Machine-learning estimates, not calculations

- baddeleyite (ZrO2), complex of a cobalt interstitial defect and a phosphorus-on-oxygen substitution: ML-estimated DFT-HSE06 binding energy of the complex (positive if bound) for P(O)^{5+} + Co(i)^{2+} ⇌ (P(O)-Co(i))^{7+} -1.2 eV
- bixbyite In2O3 (space group Ia-3), Lu on In's site next to Zr on In's site: ML-estimated DFT-HSE06 binding energy of the complex (positive if bound) for neutral defects 0.06 eV
- ZnS (space group F-43m), Li migration by the interstitial mechanism, zinc-blende, charge +1: ML-predicted DFT-r2SCAN migration barrier 0.58 eV
- rutile TiO2 (space group P4_2/mnm), complex of a calcium-on-titanium substitution and a silver-on-titanium substitution: ML-predicted DFT-HSE06 binding energy of the complex (positive if bound) for Ag(Ti)^{0} + Ca(Ti)^{2-} ⇌ (Ag(Ti)-Ca(Ti))^{2-} 0.32 eV
- monoclinic HfO2, complex of a lithium interstitial defect and a cobalt interstitial defect: surrogate DFT-HSE06 (remark: shallow levels aren't counted) ε(3+/2+) − Ev 2.53 eV
- Si2N2O (space group Cmc2_1), complex of a rhenium-on-silicon substitution and a magnesium-on-silicon substitution: ML-DFT-HSE06 binding energy of the complex (positive if bound) for Mg(Si)^{2-} + Re(Si)^{-} ⇌ (Mg(Si)-Re(Si))^{3-} -1.03 eV
- wurtzite ZnO, N(i) diffusion, triply positive: ML-estimated DFT-r2SCAN migration barrier 1.41 eV
- 2H-MoS2 (space group P6_3/mmc), complex of a vacancy on the molybdenum sublattice and an yttrium-on-molybdenum substitution: ML-predicted DFT-HSE06 (remark: shallow levels aren't counted) ε(2−/3−) − Ev 0.97 eV
- zinc-blende ZnSe (space group F-43m), Sn on Zn's site next to interstitial N: ML-DFT-HSE06 binding energy of the complex (positive if bound) for Sn(Zn)^{2+} + N(i)^{0} ⇌ (Sn(Zn)-N(i))^{2+} 0.32 eV
- Ga2O3 (space group C2/m), Au migration by the interstitial mechanism, β-phase, charge +3: ML-estimated DFT-r2SCAN migration barrier 1.05 eV
- theta-Al2O3, complex of a vanadium interstitial defect and a vacancy on the aluminum sublattice: surrogate DFT-HSE06 binding energy of the complex (positive if bound) for V(Al)^{3-} + vanadium(i)^{+} ⇌ (V(Al)-vanadium(i))^{2-} 3.26 eV
- α-quartz SiO2 (space group P3_221), complex of the silicon self-interstitial and a carbon-on-silicon substitution: estimated DFT-HSE06 binding energy of the complex (positive if bound) for C(Si)^{0} + Si(i)^{0} ⇌ (C(Si)-Si(i))^{0} 2.94 eV
- hexagonal La2O3 (space group P-3m1), complex of a carbon-on-lanthanum substitution and a silver-on-lanthanum substitution: surrogate DFT-HSE06 (remark: shallow levels aren't counted) ε(2+/+) − Ev 0.62 eV
- 2H-WSe2, complex of a potassium interstitial defect and a molybdenum-on-tungsten substitution: ML-predicted DFT-HSE06 binding energy of the complex (positive if bound) for Mo(W)^{0} + K(i)^{+} ⇌ (Mo(W)-K(i))^{+} -0.08 eV
- C (space group Fd-3m), complex of a substitutional silicon atom and a substitutional chlorine atom: estimated DFT-HSE06 binding energy of the complex (positive if bound) for Cl(C)^{2-} + Si(C)^{0} ⇌ (Cl(C)-Si(C))^{2-} 0.94 eV
- zinc-blende Si0.5Ge0.5, complex of a sodium interstitial defect and silicon on the germanium site, an ordered alloy: surrogate DFT-HSE06 binding energy of the complex (positive if bound) for neutral defects 0.06 eV
- diamond-cubic Ge (space group Fd-3m), interstitial C next to interstitial O: ML-DFT-HSE06 binding energy of the complex (positive if bound) for n-type limit, EF = Ec 1.18 eV
- WC-type TaN, lanthanum–vacancy pair moving on the tantalum sublattice: ML-DFT-r2SCAN migration barrier 4.21 eV
- zircon-type ZrSiO4, Ni(i) diffusion, singly positive: ML-predicted DFT-HSE06 migration barrier 0.39 eV
- 3C-SiC, Cu(i) diffusion, doubly positive: ML-estimated DFT-r2SCAN migration barrier 1.98 eV
- diamond cubic Si, complex of a chromium interstitial defect and a substitutional silver atom: ML-estimated DFT-HSE06 (remark: shallow levels aren't counted) ε(+/0) − Ev 0.41 eV
- beta-Si3N4 (space group P6_3/m), complex of a phosphorus-on-silicon substitution and a hafnium-on-silicon substitution: ML-predicted DFT-HSE06 (remark: shallow levels aren't counted) ε(2−/3−) − Ev 4.89 eV
- α-quartz GeO2 (space group P3121), vacancy of O next to interstitial C: ML-estimated DFT-HSE06 (remark: shallow levels aren't counted) ε(+/0) − Ev 3.45 eV
- w-AlN, complex of the nitrogen self-interstitial and a silver-on-aluminum substitution: ML-predicted DFT-HSE06 binding energy of the complex (positive if bound) for neutral defects 2.83 eV